Machine-learning estimates, not calculations

HfZrO4 (Pc), vacant O site with a single Al atom replacing Hf as its nearest neighbour, an ordered alloy | ML-HSE06 | stabilization energy of the pair in Al_Hf(-1) + v_O(+1) → Al_Hf–v_O(0): 0.72 eV
ferroelectric orthorhombic HfO2, single Cr interstitial and W substituting for Hf side by side | ML-predicted HSE06 | binding energy (positive if they attract) (W_Hf(-1) + Cr_i(-1) → W_Hf–Cr_i(-2)): 1.2 eV
α-quartz SiO2, F_i interstitial beside Sc replacing a Si atom | surrogate HSE06 | binding energy for Sc_Si(-1) + F_i(0) → Sc_Si–F_i(-1): 0.96 eV
2H-AlN, iron at an aluminum site next to hafnium on the aluminum site | surrogate HSE06 | pair binding energy (Fe_Al(0) + Hf_Al(+1) → Fe_Al–Hf_Al(+1)): 0.09 eV